Estimates from a network trained on simulations for materials that may not exist.

## Pb8CrZr7O24 (Pmma)
ML-r2SCAN results
estimated band-gap energy: 0.8 eV

## CsAl3S5 (P21/c, monoclinic)
ML-r²SCAN+rVV10 results
enthalpy of formation: -1.4 eV per atom

## amorphous As50Sb10Se40
ML-r2SCAN results
remark: a learned potential made the glass
static relative permittivity: 15

## Pd(111) on TeO2(100) (paratellurite structure)
ML-r²SCAN+rVV10 with HSE06 band edges results
n-type Schottky barrier height: 2.1 eV

## Hf3Mn3Ge4 (Pmm2, orthorhombic)
ML-r²SCAN+rVV10 results
enthalpy of formation: -0.5 eV per atom

## AgHf2(AsO4)3 (R-3c, rhombohedral)
ML-r2SCAN results
effective mass of holes: 7 m0

## K2Ag2GeTe4 (Fddd, orthorhombic)
ML-r2SCAN results
estimated band-gap energy: 0.5 eV

## C13H16TeN5O2S2 (P-1)
ML-r²SCAN+rVV10 results
CBM effective mass: 6 m0

## GaS (Pnnm), S migration by the vacancy mechanism, charge: -2, path: the easiest
ML-r²SCAN on a learned potential's paths results
migration barrier Em: 1.0 eV

## SrCaO2 (P4/mmm)
ML-r2SCAN results
ion-clamped dielectric constant: 3.5

## Na2CuPt2O6 (C2/m, monoclinic)
ML-r2SCAN results
CBM effective mass: 10 m0

## film of largely disordered La3Hf on amorphous ZrO2, interfacial oxygen 7 nm⁻²
ML-r2SCAN results
remark: a learned potential made the glass
rigid work of separation: 4.1 J/m²

## Ti2Cu3/AlP(001) stack
ML-r2SCAN results
areal energy density of the interface: 0.0 J/m²

## Cs4NaLiIn2F12 (R-3m, rhombohedral)
ML-r2SCAN results
shear modulus of elasticity: 18 GPa

## La3NbS7 (P21)
ML-HSE06 results
total (electronic + ionic) dielectric constant: 25

## triclinic HfZrO4(001) [baddeleyite (001)]/GaAs(110) heterojunction
ML-r²SCAN+rVV10 with HSE06 band edges results
valence band offset (HfZrO4 relative to GaAs): -3.4 eV

## Mg3NiSr2 (P4/mmm, tetragonal)
ML-r2SCAN results
shear modulus of elasticity: 16 GPa

## amorphous Si–La–Y–O (23 at.% Si, 9.6 at.% La, 2.8 at.% Y and 64.6 at.% O)
ML-HSE06 results
remark: a learned potential made the glass
estimated band gap Eg including band-tail states: 5.8 eV

## amorphous Si–Al–P–O (30.4 at.% Si, 1.7 at.% Al, 1.3 at.% P and 66.6 at.% O)
ML-r²SCAN+rVV10 results
remark: a learned potential made the glass
formation energy: -2.9 eV per atom

## P4/nmm NaMgAs(101) on C2/m SrBi2O4(100)
ML-r²SCAN+rVV10 with HSE06 band edges results
valence band offset (NaMgAs relative to SrBi2O4): 2.3 eV

## SrGeO3/K0.5Ag0.5NbO3 heterojunction (substrate: KTaO3(001))
an ML model of a dielectric-dependent hybrid+SOC results
remark: this method failed a lab check
valence band offset (SrGeO3 relative to K0.5Ag0.5NbO3): -0.1 eV

## Sr3La3P17O48(100) slab (Pbam, orthorhombic)
ML-r2SCAN results
surface energy σ: 0.5 J/m²

## SrAg2In (Pnma, orthorhombic)
ML-r2SCAN results
enthalpy of formation: -0.3 eV per atom

## film of Ir3Mo on amorphous ZrO2
ML-r2SCAN results
remark: a learned potential made the glass; this method failed a lab check
effective work function of the metal on the dielectric: 4.6 eV